formula	symmetry	case	method	remark	result
GeSI	C2/m	-	ML-r2SCAN+rVV10	-	predicted bandgap energy 1.1 eV
dithorium triselenide (Th2Se3)	Pmc2_1	neutral Se-site vacancy (VSe), Se-rich conditions	ML-r2SCAN+rVV10	-	defect formation enthalpy ΔHf 4.2 eV
C2/c Y2MoO6(010) on P-3m1 Sm2O2S(01-11)	-	-	ML-r2SCAN+rVV10	this method failed a lab check	ideal work of separation (W_sep) 1.4 J m⁻²
Ni7Al2O10	Pmma	one nickel and one aluminum atom with their lattice sites swapped, charge: 0	ML-r2SCAN+U	-	ΔE for site exchange of a nearby atom pair 0.7 eV
Rb2TeOF4	Cmcm	-	ML-DFT-r2SCAN	-	modulus of rigidity 11 GPa
Ta2Ti3CdGe12	Pm	-	ML-DFT-r2SCAN	-	bulk modulus K 115 GPa
La14AgP12Rh11Se28(001) surface	P-4m2	-	ML-r2SCAN+rVV10	-	workfunction 5.1 eV
Ag3InGeO5	Cmcm	-	ML-DFT-r2SCAN	-	modulus of rigidity 25 GPa
Sr14Eu21B5	Fm-3m	-	ML-DFT-r2SCAN	-	plasma frequency 0.9 eV
interface of SrHfO3 with LaAl0.75Lu0.25O3, (001) orientation, at the in-plane lattice constant of SrTiO3	-	-	an ML model of a dielectric-dependent hybrid with spin–orbit coupling	this method failed a lab check	conduction band offset Ec(second layer) − Ec(first layer) 0.3 eV
BaSrSiO4	P2_1/c	-	ML-DFT-r2SCAN	-	formation enthalpy -3.3 eV atom⁻¹
amorphous C55Si33N12 at 2.801 g/cm³	-	-	ML-r2SCAN+rVV10	a learned potential made the glass	E-modulus 271 GPa